Surrogate-model predictions for real and hypothetical materials

According to ML-r2SCAN with HSE06's shift, amorphous Y36Si26Zr20Nb18 oxide (remark: a learned potential made the glass; this method failed a lab check) has a predicted Tauc gap of 4.68 eV.

At the ML-r2SCAN with HSE06's shift level, amorphous B2O3–ZrO2–GeO2–CaO (43.9 mol% B2O3, 23 mol% ZrO2, 20.1 mol% GeO2, 12.9 mol% CaO) (remark: a learned potential made the glass; this method failed a lab check) shows a predicted Tauc gap of 5.92 eV.

At the ML-r2SCAN with HSE06's shift level, amorphous In46As25Ti19S10 (remark: a learned potential made the glass; this method failed a lab check) shows a predicted Tauc gap of 1.17 eV.

At the ML-r2SCAN with HSE06's shift level, amorphous Ge50Si21S21Sn8 (remark: a learned potential made the glass; this method failed a lab check) shows a predicted Tauc gap of 0.66 eV.

According to ML-r2SCAN with HSE06's shift, amorphous Ta2O5–CaO–HfO2 (22 mol% Ta2O5, 43.9 mol% CaO, 34.1 mol% HfO2) (remark: a learned potential made the glass; this method failed a lab check) has a predicted Tauc gap of 5.13 eV.

At the ML-r2SCAN with HSE06's shift level, amorphous As53S27Sn20 (remark: a learned potential made the glass; this method failed a lab check) shows a predicted Tauc gap of 0.61 eV.

According to ML-r2SCAN with HSE06's shift, amorphous ZnO–CaO–ZrO2–HfO2 (40 mol% ZnO, 21 mol% CaO, 20 mol% ZrO2, 19 mol% HfO2) (remark: a learned potential made the glass; this method failed a lab check) has a predicted Tauc gap of 4.49 eV.

At the ML-r2SCAN with HSE06's shift level, amorphous Y2O3–TiO2 (48.1 mol% Y2O3, 51.9 mol% TiO2) (remark: a learned potential made the glass; this method failed a lab check) shows a predicted Tauc gap of 4.53 eV.

According to ML-r2SCAN with HSE06's shift, amorphous Ge47Hf30Co23 oxynitride with 10% N (remark: a learned potential made the glass; this method failed a lab check) has a predicted Tauc gap of 4.15 eV.

According to ML-r2SCAN with HSE06's shift, amorphous Si0.71Ba0.15B0.14O0.98N0.53 (remark: a learned potential made the glass; this method failed a lab check) has a predicted Tauc gap of 5.15 eV.

According to ML-r2SCAN with HSE06's shift, amorphous Se41As30Ge19S10 (remark: a learned potential made the glass; this method failed a lab check) has a predicted Tauc gap of 1.47 eV.

At the ML-r2SCAN with HSE06's shift level, amorphous Te70Sb18Se12 (remark: a learned potential made the glass; this method failed a lab check) shows a predicted Tauc gap of 0.55 eV.